Approximate values: calculated results with some random noise added.

In approximate DFT-r2SCAN, the unrelaxed work of separation associated with Sb/HfO₂ (remark: a learned potential made the glass) is about 0.2 J m⁻².
Evaluating the unrelaxed work of separation for Mo₃Zr/Al₂O₃ (remark: a learned potential made the glass) with approximate DFT-r2SCAN gives 2.49 J m⁻².
Approximate r²SCAN+rVV10 unrelaxed work of separation W_sep for Ir(100)/1L-GaTe: about 1.9 J m⁻².
If you need the unrelaxed work of separation for crystalline HfAlN₂/ZrO₂, with 2 interfacial O atoms per nm² (remark: a learned potential made the glass), approximate DFT-r2SCAN gives 5.22 J m⁻².
Question: For monolayer SnSe on ZrN(100) (remark: the sheet didn't stay whole), what is the unrelaxed work of separation W_sep in approximate r²SCAN+rVV10? Answer: about 1.44 J m⁻².
Modelling crystalline Ti₃Cd/HfO₂, with 4.5 interfacial O atoms per nm² (remark: a learned potential made the glass) with approximate DFT-r2SCAN, one finds that the unrelaxed work of separation is about 4.24 J m⁻².
The entry for monolayer GaTe on IrTe2 records the approximate r²SCAN+rVV10 unrelaxed work of separation W_sep as about 0.03 J m⁻².
This section concerns crystalline Ti₃HfC₄/ZrO₂ (remark: a learned potential made the glass), whose unrelaxed work of separation in approximate DFT-r2SCAN is 2.16 J m⁻².
For crystalline Ta₃Ir/Al₂O₃, with 4.5 interfacial O atoms per nm² (remark: a learned potential made the glass), the unrelaxed work of separation expected from approximate DFT-r2SCAN is about 2.8 J m⁻².
For Ag(111)/1L-ZrSe₂, the approximate r²SCAN+rVV10 unrelaxed work of separation W_sep is about 0.61 J m⁻².
In this work, the unrelaxed work of separation for crystalline Ti₃Zn/Al₂O₃ (remark: a learned potential made the glass) at the approximate DFT-r2SCAN level is 3.44 J m⁻².
For the unrelaxed work of separation W_sep of Pb(100)/1L-α-In₂Se₃ (octahedral In down), approximate r²SCAN+rVV10 yields about 0.61 J m⁻².
For the unrelaxed work of separation for HfIr/Al₂O₃ (remark: a learned potential made the glass), the approximate DFT-r2SCAN value is 3.56 J m⁻².
The unrelaxed work of separation for AlIn on amorphous ZrO2 (remark: a learned potential made the glass), according to approximate DFT-r2SCAN, is about 1.09 J m⁻².
We consider Hf3Mo on amorphous Al2O3 (remark: a learned potential made the glass), for which the approximate DFT-r2SCAN unrelaxed work of separation is 3.24 J m⁻².
The approximate DFT-r2SCAN number for the unrelaxed work of separation of crystalline Lu₃Mg/HfSiO₄ (remark: a learned potential made the glass) is about 2.81 J m⁻².
What does approximate DFT-r2SCAN give for the unrelaxed work of separation of Ir/Al₂O₃ (remark: a learned potential made the glass)? 1.01 J m⁻².
